Estimates, from a fitted model

Properties of S3Pd
ML-estimated second-order elastic constant C12: 21.5 GPa
Properties of Mn0.99Sb0.01
ML-estimated second-order elastic constant C12: 29.2 GPa